According to ML-r2SCAN+rVV10, P63mc ZnO(10-10) on Pnma PtSi(101) (remark: this method failed a lab check) has an ideal work of separation (W_sep) of 1.86 J/m². At the ML-r2SCAN+rVV10 level, Cu₃TaTe₄(110)/HfSe₃(001) (remark: this method failed a lab check) shows an ideal work of separation (W_sep) of 0.38 J/m². According to ML-r2SCAN+rVV10, I-42d MgGeP2(110) on R-3m KDyS2(0001) (remark: this method failed a lab check) has an ideal work of separation (W_sep) of 0.23 J/m². At the ML-r2SCAN+rVV10 level, LaSe(100)/CuSe₂(101), lattice match 2 (remark: this method failed a lab check) shows an ideal work of separation (W_sep) of 2.10 J/m². At the ML-r2SCAN+rVV10 level, RbLuS₂(101̄1)/BaSnO₃(100), lattice match 2 (remark: this method failed a lab check) shows an ideal work of separation (W_sep) of 0.92 J/m². According to ML-r2SCAN+rVV10, KAuO₂(010)/Ba₂ZnO₃(001) (remark: this method failed a lab check) has an ideal work of separation (W_sep) of 0.55 J/m². At the ML-r2SCAN+rVV10 level, RuGa₂(001)/cubic SrZrO₃(100) (remark: this method failed a lab check) shows an ideal work of separation (W_sep) of 1.37 J/m². At the ML-r2SCAN+rVV10 level, Cmcm InPO4(112) on R3m MoS2(0001) (remark: this method failed a lab check) shows an ideal work of separation (W_sep) of 0.27 J/m². At the ML-r2SCAN+rVV10 level, GaP(110)/AlGaTe₂(110) [I4̄2d] (remark: this method failed a lab check) shows an ideal work of separation (W_sep) of 0.86 J/m². At the ML-r2SCAN+rVV10 level, tetragonal ZrO₂(100)/ZnSe(110) (remark: this method failed a lab check) shows an ideal work of separation (W_sep) of 0.90 J/m². At the ML-r2SCAN+rVV10 level, SrZnF₄(101)/Ir₃Ge₇(100) (remark: this method failed a lab check) shows an ideal work of separation (W_sep) of 1.02 J/m². According to ML-r2SCAN+rVV10, Cs₂PtCl₆(111)/SrF₂(111) (remark: this method failed a lab check) has an ideal work of separation (W_sep) of 0.26 J/m². At the ML-r2SCAN+rVV10 level, P21/c GeS2(001) on P-3m1 La2O2Se(0001) (remark: this method failed a lab check) shows an ideal work of separation (W_sep) of 0.31 J/m². According to ML-r2SCAN+rVV10, I-42m Cu2CdGeTe4(001) on P21/c Ba3P14(010) (remark: this method failed a lab check) has an ideal work of separation (W_sep) of 0.41 J/m². At the ML-r2SCAN+rVV10 level, BaGeF₆(101̄0)/Pb₂ZrTiO₆(110) [perovskite (100)] (remark: this method failed a lab check) shows an ideal work of separation (W_sep) of 0.64 J/m². At the ML-r2SCAN+rVV10 level, YH₂(111)/Zn(0001) (remark: this method failed a lab check) shows an ideal work of separation (W_sep) of 1.34 J/m². According to ML-r2SCAN+rVV10, Xe(110)/Rb₂PbCl₆(111) (remark: this method failed a lab check) has an ideal work of separation (W_sep) of 0.16 J/m². According to ML-r2SCAN+rVV10, PtSn(101̄0)/BaSnO₃(110) (remark: this method failed a lab check) has an ideal work of separation (W_sep) of 1.25 J/m². At the ML-r2SCAN+rVV10 level, CoF₂(100)/ε-GaSe(0001) (remark: this method failed a lab check) shows an ideal work of separation (W_sep) of 0.24 J/m². According to ML-r2SCAN+rVV10, Al(110)/LuMg(100) (remark: this method failed a lab check) has an ideal work of separation (W_sep) of 2.61 J/m². At the ML-r2SCAN+rVV10 level, CoPt(001)/BaTe₂(112) (remark: this method failed a lab check) shows an ideal work of separation (W_sep) of 1.93 J/m². At the ML-r2SCAN+rVV10 level, AlSb(100)/YPO₄(100) (remark: this method failed a lab check) shows an ideal work of separation (W_sep) of 0.82 J/m². At the ML-r2SCAN+rVV10 level, PdS(110)/CaF₂(110) (remark: this method failed a lab check) shows an ideal work of separation (W_sep) of 0.33 J/m². At the ML-r2SCAN+rVV10 level, hexagonal InTe(0001)/cubic CdS(111)B, lattice match 2 (remark: this method failed a lab check) shows an ideal work of separation (W_sep) of 0.37 J/m².